At the ML-r2SCAN+rVV10 level, non-crystalline titanium yttrium oxide (Ti0.76Y0.24O1.88) (remark: a learned potential made the glass) shows a material density of 4.30 g cm⁻³.
According to ML-r2SCAN+rVV10, tetragonal WB(001)/hexagonal Pd2Si(10-10), fit 2 (remark: this method failed a lab check) has a work of separation W_sep of 3.45 J/m².
At the ML-r2SCAN+rVV10 with HSE06 band edges level, interstitial Pd in Sn2TePd3O9 (space group C2/m) (remark: further charges may be stable) shows a (+1/0) defect level above the top of the valence band of 1.21 eV.
According to ML-DFT-r2SCAN, triclinic O48Te11UW4 (space group P-1) has a static dielectric constant of 20.9.
According to ML-DFT-r2SCAN, Mg in the Cu matrix (T = 900 K) has a grain boundary segregation free energy of -0.44 eV.
At the ML model of the study of adsorption in HSE06+D4 (starting from r2SCAN's structures) level, the (031) surface of NiRh2Sb3 (space group Pnma) shows a HSE06+D4 adsorption energy of carbon of 3.48 eV.
At the ML-r2SCAN+rVV10 level, I4/mcm Hf2Ge(112) on Pm-3m LaCd(111) (remark: this method failed a lab check) shows a work of separation W_sep of 2.69 J/m².
At the ML-DFT-HSE06 level, orthorhombic Ag3NbS4 (silver niobium sulfide) (space group Pmn21) shows a high-frequency relative permittivity of 6.49.